# Predictions of a model fitted to DFT (not first-principles results)

Ti [P63/mmc, #194], isolated O solute atom / ML-DFT-r2SCAN / ΔH_sol (elemental solute reference): -3.88 eV
Ce3 N4(310) slab [I-43d, #220] / ML-DFT-r2SCAN / surface energy: 1.26 J/m2
Fe2CoRu5 [Pmm2] / ML-DFT-r2SCAN / predicted E_gap: 0.00 eV
Cu3 Eu1 Mn4 O12(310) slab [Im-3, #204] / ML-DFT-r2SCAN / WF: 5.57 eV
amorphous Si69Y31 oxide / ML-r2SCAN+rVV10 (remark: a learned potential made the glass) / ΔE_form: -3.24 eV atom⁻¹
KHg4Ga5Se6S6 [P1], Ga vacancy, in the growth that favours it most / ML-r2SCAN+rVV10 with HSE06 band edges (remark: further charges may be stable) / defect formation energy with EF halfway between the VBM and CBM: 1.86 eV
Co11 Ge3 Hf1 Mg6 Ti3 [P-6m2, #187] / ML-DFT-r2SCAN / heat of formation: -0.18 eV atom⁻¹
Co1 Li1 P1 S4 [P-1, #2] / ML-r2SCAN+U and HSE06 / high-frequency dielectric constant ε∞: 5.27
YCoH [Cmcm] / ML-DFT-r2SCAN / predicted E_gap: 0.00 eV
N19 Ti13 Y7 [P3, #143] / ML-TASK / predicted E_gap: 0.00 eV
Sn [C2/m, #12], isolated Al solute atom / ML-r2SCAN+rVV10 / ΔH_sol (elemental solute reference): 0.42 eV
ordered ZnTe0.5S0.5 [P3m1, #156] / ML-r2SCAN and r2SCAN+rVV10 / high-frequency dielectric constant ε∞: 6.68